Estimates for ideal, clean interfaces

compound, theory, remark, work of separation [J/m^2]
I4/mmm WSi2(110) on P63/mmc Zr2InN(0001), ML-estimated r2SCAN+rVV10, -, 4.5
hexagonal LaCu2 (0001) covered by bcc Mo (110), ML-estimated r2SCAN+rVV10, -, 3.7
orthorhombic Ca3VN3 (010) covered by cubic Ar (111), ML-estimated r2SCAN+rVV10, -, 0.2
cubic BaF2 (111) covered by cubic KCl (100), ML-estimated r2SCAN+rVV10, -, 0.2
F-43m BAs(110) on Fm-3m CdF2(111), ML-estimated r2SCAN+rVV10, -, 1.5
hexagonal SrP (10-10) covered by cubic YPt3 (100), ML-estimated r2SCAN+rVV10, this method failed a lab check: work of separation, 2.8
cubic MgSe2 (100) covered by cubic TaN (100), ML-estimated r2SCAN+rVV10, this method failed a lab check: work of separation, 1.4
Sr(111) on HfO2(110) (polar orthorhombic hafnia structure), ML-estimated r2SCAN+rVV10, this method failed a lab check: a work of adhesion's change between two substrates, 1.5
P-3m1 Ti2O(01-11) on Pm-3m TmAu(100), ML-estimated r2SCAN+rVV10, -, 2.8
SnO2-terminated BaSnO3 (001) covered by TiAl (101), ML-estimated r2SCAN+rVV10, this method failed a lab check: a work of adhesion's change between two substrates, 3.1
Fm-3m Ir(111) on Fd-3m YPt2(110), ML-estimated r2SCAN+rVV10, -, 3.9
hexagonal ZrB2 (0001) covered by B2 TiTc (100), ML-estimated r2SCAN+rVV10, -, 6.1
trigonal GaPO4 (0001) covered by trigonal PtSe2 (0001), ML-estimated r2SCAN+rVV10, this method failed a lab check: work of separation, 0.3
cubic InP (110) covered by monoclinic ZrS3 (001), ML-estimated r2SCAN+rVV10, -, 0.2
bcc V (100) covered by monoclinic Nb2Se (100), ML-estimated r2SCAN+rVV10, -, 2.9
rhombohedral Ni3S2 (01-12) covered by fcc Ag (110), ML-estimated r2SCAN+rVV10, -, 2.4
monoclinic Nb6C5 (11-1) covered by hexagonal LiPd (10-11), ML-estimated r2SCAN+rVV10, -, 2.6
cubic AlAs (100) covered by pyrite-type CuS2 (100), ML-estimated r2SCAN+rVV10, this method failed a lab check: work of separation, 1.1
tetragonal AgYTe2 (001) covered by monoclinic LaNbO4 (110), ML-estimated r2SCAN+rVV10, -, 0.6
cubic BeSe (100) covered by antiperovskite K3OI (110), ML-estimated r2SCAN+rVV10, -, 0.4
hexagonal Zn (10-10) covered by tetragonal Co2B (101), ML-estimated r2SCAN+rVV10, -, 3.1
rhombohedral Th3N4 (0001) covered by orthorhombic Pb3O4 (110), ML-estimated r2SCAN+rVV10, -, 1.1
hexagonal Sm (0001) covered by cubic AcH2 (111), ML-estimated r2SCAN+rVV10, -, 1.5
hexagonal K3Sb (0001) covered by monoclinic InTaO4 (010), ML-estimated r2SCAN+rVV10, -, 0.9